{"formula": "BeNa2O4Si", "sg": "P2_1/c, no. 14", "case": "(102)-oriented surface, from the bulk band edges", "xc": "ML-HSE", "ionization potential [eV]": 6.65}
{"formula": "Ag31IN16O16S8", "sg": "P1, no. 1", "case": "(100)-oriented surface, from the bulk band edges", "xc": "ML-r²SCAN", "ionization potential [eV]": 5.55}
{"formula": "AsNaO7P2", "sg": "P1, no. 1", "case": "(100)-oriented surface, from the bulk band edges", "xc": "ML-r²SCAN", "ionization potential [eV]": 7.78}
{"formula": "MoO5P", "sg": "Pna2_1, no. 33", "case": "(210)-oriented surface, from the bulk band edges", "xc": "ML-r2SCAN+U", "ionization potential [eV]": 7.67}
{"formula": "CaSO4·H2O", "sg": "C2/c, no. 15", "case": "(20-1)-oriented surface, from the bulk band edges", "xc": "ML-r²SCAN", "ionization potential [eV]": 7.77}
{"formula": "BaBrO2Sb", "sg": "Cmcm, no. 63", "case": "(131)-oriented surface, from the bulk band edges", "xc": "ML-r²SCAN", "ionization potential [eV]": 5.16}
{"formula": "MnP2S6Tl2", "sg": "P2_1/c, no. 14", "case": "(011)-oriented surface, from the bulk band edges", "xc": "ML-r2SCAN+rVV10", "ionization potential [eV]": 5.35}
{"formula": "barium indium chromium fluoride BaInCrF6", "sg": "P3m1, no. 156", "case": "(01-12)-oriented surface, from the bulk band edges", "xc": "ML-HSE", "ionization potential [eV]": 6.02}
{"formula": "ordered Ba0.5Ca0.5O", "sg": "Cmcm, no. 63", "case": "(110)-oriented surface, from the bulk band edges", "xc": "ML-HSE", "ionization potential [eV]": 4.00}
{"formula": "AlCsP2SSe6", "sg": "C2, no. 5", "case": "(101)-oriented surface, from the bulk band edges", "xc": "ML-r2SCAN+rVV10", "ionization potential [eV]": 5.74}
{"formula": "magnesium cobalt vanadium oxide Mg2CoV2O8", "sg": "Cmce, no. 64", "case": "(110)-oriented surface, from the bulk band edges", "xc": "ML-HSE", "ionization potential [eV]": 8.33}
{"formula": "B2MnO8Pd3", "sg": "C2/m, no. 12", "case": "(100)-oriented surface, from the bulk band edges", "xc": "ML-r2SCAN+U", "ionization potential [eV]": 6.05}
{"formula": "LuGaO3", "sg": "P63/mmc", "case": "(21-30) surface, from the bulk band edges", "xc": "ML-HSE", "ionization potential [eV]": 6.77}
{"formula": "Fe4Ni3O24Ta6", "sg": "P-1, no. 2", "case": "(01-1)-oriented surface, from the bulk band edges", "xc": "ML-r2SCAN+U", "ionization potential [eV]": 7.35}
{"formula": "B2O9V4", "sg": "P2/c, no. 13", "case": "(001)-oriented surface, from the bulk band edges", "xc": "ML-r2SCAN+U", "ionization potential [eV]": 4.97}
{"formula": "Mg3SiO5", "sg": "P4/nmm", "case": "(103) surface, from the bulk band edges", "xc": "ML-HSE", "ionization potential [eV]": 6.58}